Task: estimate the ML-DFT (r2SCAN) result for BaCdSn (P-62m).
Answer: Drude plasma energy ħΩ_p 0.9 eV

Q: What does ML-r²SCAN+rVV10 give for rhombohedral MgInAlS$_{4}$ (R3m)?
A: The formation energy from the elements is -1.2 eV/atom.

Task: estimate the ML-DFT (r2SCAN) result for orthorhombic RhIr$_{4}$Cu$_{3}$ (Pca2$_{1}$).
Answer: Drude plasma energy ħΩ_p 4.3 eV

Task: estimate the ML-hybrid DFT (HSE06) result for trigonal Ac$_{3}$Al$_{2}$CrO$_{9}$ (P$\bar{3}$m1).
Answer: ε$_{inf}$ 4.3

Q: What does ML-DFT (r2SCAN) give for the Ga_Lu + Lu_Ga antisite pair in hexagonal LuY$_{2}$Ga$_{3}$O$_{9}$ (P6$_{3}$cm) (charge: 0)?
A: The energy cost of swapping two nearby atoms is 1.5 eV.

Q: What does ML-HSEsol give for rhombohedral NaAuCl$_{2}$ (R$\bar{3}$m) (remark: without LO-TO splitting)?
A: The top zone-centre optical mode is 346 cm⁻¹.

Task: estimate the ML-DFT (r2SCAN) result for the (001) monoclinic FeSn$_{3}$ surface (C2).
Answer: electron work function 4.3 eV

Q: What does an ML model of a dielectric-dependent hybrid with spin–orbit coupling give for the Ca$_{x}$Pb$_{1-x}$SnO$_{3}$ (x = 0.5)/LaAl$_{x}$Y$_{1-x}$O$_{3}$ (x = 0.5) heterojunction (substrate: Ba$_{0.5}$Ca$_{0.5}$Hf$_{0.5}$Ti$_{0.5}$O$_{3}$(001)) (remark: this method failed a lab check)?
A: The CBM of LaAl$_{0.5}$Y$_{0.5}$O$_{3}$ relative to Ca$_{0.5}$Pb$_{0.5}$SnO$_{3}$ is 2.7 eV.